# Values estimated by a neural network for materials that may not exist

PtAu4Sn5 [P4/mmm] by ML-r2SCAN → wavelength (dip in reflectance) 590 nm
ScMg2Si10 [I4/mmm] by ML-r2SCAN → cohesive energy 4.13 eV/atom